Rough figures, taken from calculations and perturbed at random

| formula | symmetry | case | functional | E_bind (isolated defects minus complex) for neutral defects [eV] |
|---|---|---|---|---|
| tungstenite (tungsten disulfide) | P6_3/mmc, #194 | molybdenum atom occupying a tungsten lattice site complexed with a tungsten vacancy | approximate hybrid DFT (HSE06) | -0.81 |